Estimated by a model fitted to DFT

| Formula | Theory | Remark | Work of separation [J/m²] |
|---|---|---|---|
| Pnma Nb2C(100) on I4/mmm OsAl2(001) | ML-estimated r2SCAN+rVV10 | this method failed a lab check: work of separation | 3.87 |
| cubic indium phosphide (110)/tetragonal PZT 50/50 (100) [perovskite (110)] | ML-estimated r2SCAN+rVV10 | - | 0.98 |